compound & space group & case & method & remark & result \\
\hline
Al(001) on MgWO4(010) (wolframite structure) & - & - & ML-r2SCAN+rVV10 with HSE06 band edges & - & Schottky barrier to the conduction band 0.4 eV \\
P6/mmm TiB2(0001) on C2/c Lu2SiO5(20-1) & - & - & ML-r2SCAN+rVV10 with HSE06 band edges & this method failed a lab check & Schottky barrier to the conduction band 1.8 eV \\
spinel lithium molybdate & - & - & ML-r²SCAN & - & elastic shear modulus 42 GPa \\
La$_6$Ge$_2$VS$_{14}$ & P3 & (02$\bar{2}$1) face & ML-r²SCAN & - & valence band maximum below the vacuum level 4.5 eV \\
largely disordered Tl$_3$Zr electrode on HfSiO$_4$ & - & - & ML-r²SCAN & a learned potential made the glass; this method failed a lab check & metal gate effective work function 4.0 eV \\
LaH$_2$/AlN(10$\bar{1}$0) & - & - & ML-r2SCAN with HSE06 band edges & this method failed a lab check & Schottky barrier to the conduction band 2.3 eV \\
SrSnO$_3$/LaSc$_{0.25}$Al$_{0.75}$O$_3$ heterostructure (substrate: K$_{0.5}$Ag$_{0.5}$TaO$_3$(001)) & - & - & an ML model of a dielectric-dependent hybrid+SOC & this method failed a lab check & barrier height for electrons going from SrSnO$_3$ to LaAl$_{0.75}$Sc$_{0.25}$O$_3$ 2.2 eV \\
InGaAs$_2$–Sc$_{0.6}$P$_{0.4}$O$_{1.9}$ interface & - & - & ML-r2SCAN with hybrid band edges & a learned potential made the glass; this method failed a lab check & ΔE$_c$ (Sc$_{0.6}$P$_{0.4}$O$_{1.9}$ relative to InGaAs$_2$) 3.8 eV \\
CaHf$_4$Ti$_2$TePb$_2$O$_{18}$ & P4/nmm & - & ML-GGA-PBEsol & - & bulk modulus B 168 GPa \\
bilayer ZrNI & - & - & ML-r2SCAN+rVV10 & this method failed a lab check & separation work 0.26 J m-2 \\
Ba2ScGaSe5 & Cmc21 & - & ML-r2SCAN+rVV10 & - & conduction-band effective mass 0.4 m0 \\
Al6Cu6Ni5Ge4Rh3 & Pnma & - & ML-r²SCAN & - & E$_{form}$ -0.4 eV/atom \\
Ca$_5$MnO$_6$ & C2/m & - & ML-r2SCAN+U & - & conduction-band effective mass 0.7 m0 \\
Au$_2$O(SeO$_3$)$_2$ & Pba2 & H interstitial (H$_\text{i}$) & ML-HSE & further charges may be stable & charge-state transition level (+1/0) referenced to the VBM 2.1 eV \\
Sr5ZnZrO8 & Immm & (001) surface & ML-r²SCAN & - & surface energy 0.7 J m-2 \\
Cu$_2$CdGe$_5$S$_{12}$ & Pcca & temp. 300 K & ML-r2SCAN+rVV10 & - & κ$_{lat}$ without phonon-isotope scattering 2.0 W/m-K \\